## monoclinic PrCrIn2Re (space group C2)
ML-r2SCAN meta-GGA results
resistivity at 300 K: 114 μΩ cm

## Na3SnSb3Te3Se4 (space group Cm)
ML-vdW-DF-cx results
estimated band gap: 0.41 eV

## orthorhombic Si (silicon) (space group Cmce), Si vacancy, in the growth environment that most promotes this defect
ML-r2SCAN+rVV10 with HSE06 band edges results
remark: further charges may be stable
formation energy with Fermi level in mid gap: 3.26 eV

## tetragonal CuGa2AsSe2 (space group I-4m2), F-on-Se substitution
ML-DD-RSH-CAM results
remark: further charges may be stable
transition level above valence band (0/-1): 1.13 eV

## Bi3Cu/a-ZrO2 interface, interfacial oxygen 2 nm⁻²
ML-r2SCAN meta-GGA results
remark: a learned potential made the glass
unrelaxed work of separation: 1.26 J/m²

## LaFe2Ni9 (space group R-3m), (10-14) surface
ML-r2SCAN meta-GGA results
surface energy: 1.99 J/m2

## amorphous Si73Ca22Al5 oxide
ML-r2SCAN+rVV10 results
remark: a learned potential made the glass
formation energy: -3.08 eV/atom

## L12 ScRh3 (100) deposited on δ-UO3 (100)
ML-r2SCAN+rVV10 with HSE06 band edges results
remark: this method failed a lab check
electron barrier: 0.31 eV

## rhombohedral CdAl4As4Se (space group R3m), As-on-Se antisite
ML-r2SCAN with HSE06 band edges results
remark: further charges may be stable
transition level above valence band (0/-1): 0.63 eV

## hexagonal GaPdBi (space group P-62m)
ML-r2SCAN meta-GGA results
estimated band gap: 0.00 eV

## Fd-3m Si(111) on R-3m CdCN2(01-12)
ML-r2SCAN+rVV10 with HSE06 band edges results
valence offset (film less substrate): 1.48 eV

## tetragonal MnInAlS4 (space group I4_1)
ML-HSE06+D3 results
estimated band gap: 2.24 eV

## NbZn3 on O-terminated diamond(111)
ML-r2SCAN with HSE06 band edges results
remark: this method failed a lab check
electron barrier: 3.85 eV

## crystalline Mo3Co on amorphous ZrO2 with 4.5 O/nm² between them
ML-r2SCAN meta-GGA results
remark: a learned potential made the glass
unrelaxed work of separation: 2.93 J/m²

## K2InBi (space group Pbcm), Bi and K on each other's sites, charge: 0
ML-r2SCAN meta-GGA results
energy to exchange two nearby atoms: 1.76 eV

## melt-quenched amorphous 53.4SiO2·24.1TiO2·17.8TeO2·4.7B2O3
ML-r2SCAN+rVV10 results
remark: a learned potential made the glass
density: 3.09 g/cm³